Estimated by a model fitted to DFT

We ran estimated r2SCAN+rVV10 on a Sn(110)/Y6WO12(10-11) junction (remark: this method failed a lab check: work of separation) and found that its work per unit area to separate the interface into two free surfaces is 1.14 J/m^2.

We ran estimated r2SCAN+rVV10 on a Nb3Au(110)/Sn(101) junction and found that its work per unit area to separate the interface into two free surfaces is 3.15 J/m^2.

When a ScRh3(100)/SnO2(100) junction is calculated with estimated r2SCAN+rVV10 (remark: this method failed a lab check: work of separation), the work per unit area to separate the interface into two free surfaces is 2.95 J/m^2.

When Fddd TiSi2(001) on Fm-3m Cu(100) is calculated with estimated r2SCAN+rVV10, the work per unit area to separate the interface into two free surfaces is 3.12 J/m^2.

We ran estimated r2SCAN+rVV10 on R3m InSe(0001) on P-3m1 CaMg2Sb2(0001) and found that its work per unit area to separate the interface into two free surfaces is 0.31 J/m^2.

When an AlInN2(010) [wurtzite (10-10)]/Cs2O(0001) junction is calculated with estimated r2SCAN+rVV10, the work per unit area to separate the interface into two free surfaces is 0.5 J/m^2.

We ran estimated r2SCAN+rVV10 on a tetragonal BaTiO3(210)/hexagonal CdS(11-20) junction and found that its work per unit area to separate the interface into two free surfaces is 0.61 J/m^2.

We ran estimated r2SCAN+rVV10 on a BaMoO4(101)/Mg2PN3(100) junction and found that its work per unit area to separate the interface into two free surfaces is 1.1 J/m^2.

When a Mo5Si3(110)/NbFeSb(110) junction is calculated with estimated r2SCAN+rVV10 (remark: this method failed a lab check: work of separation), the work per unit area to separate the interface into two free surfaces is 3.52 J/m^2.

When P63/mcm Sc5Si3(10-10) on P6/mmm LaCu2(10-11) is calculated with estimated r2SCAN+rVV10, the work per unit area to separate the interface into two free surfaces is 2.36 J/m^2.

When P63/mmc Re(0001) on Fm-3m Al(100) is calculated with estimated r2SCAN+rVV10, the work per unit area to separate the interface into two free surfaces is 4.29 J/m^2.

When a ZrSi(010)/SrNbO3(101) junction is calculated with estimated r2SCAN+rVV10, the work per unit area to separate the interface into two free surfaces is 1.7 J/m^2.

We ran estimated r2SCAN+rVV10 on a TiRu(100)/ZrMo2(110) junction and found that its work per unit area to separate the interface into two free surfaces is 5.24 J/m^2.

We ran estimated r2SCAN+rVV10 on a Pt(100)/hexagonal Co(10-10) junction and found that its work per unit area to separate the interface into two free surfaces is 4.44 J/m^2.

We ran estimated r2SCAN+rVV10 on I4/mmm TiAl3(101) on I4/mmm NbGa3(001) and found that its work per unit area to separate the interface into two free surfaces is 3.1 J/m^2.

When R-3c ZnCO3(10-14) on Cmcm CaPtO3(010) is calculated with estimated r2SCAN+rVV10, the work per unit area to separate the interface into two free surfaces is 1.24 J/m^2.

We ran estimated r2SCAN+rVV10 on a CoGe2(201)/LiTl(110) junction and found that its work per unit area to separate the interface into two free surfaces is 1.46 J/m^2.

When a GdNbO4(110)/CoF2(100) junction is calculated with estimated r2SCAN+rVV10, the work per unit area to separate the interface into two free surfaces is 1.29 J/m^2.

We ran estimated r2SCAN+rVV10 on Pm-3m ScAl3(111) on Fd-3m YNi2(111) and found that its work per unit area to separate the interface into two free surfaces is 2.87 J/m^2.

We ran estimated r2SCAN+rVV10 on a LaCd(110)/SrZnO2(001) junction (remark: this method failed a lab check: work of separation) and found that its work per unit area to separate the interface into two free surfaces is 1.63 J/m^2.

We ran estimated r2SCAN+rVV10 on a CaGe2O5(010)/Si(100) junction and found that its work per unit area to separate the interface into two free surfaces is 1.5 J/m^2.

We ran estimated r2SCAN+rVV10 on an YPt3(100)/Y3Ge5(001) junction and found that its work per unit area to separate the interface into two free surfaces is 4.49 J/m^2.

We ran estimated r2SCAN+rVV10 on a LaSeF(0001)/InP(111)B junction and found that its work per unit area to separate the interface into two free surfaces is 1.26 J/m^2.

When a CuBr(110)/La2Hf2O7(110) junction is calculated with estimated r2SCAN+rVV10, the work per unit area to separate the interface into two free surfaces is 0.48 J/m^2.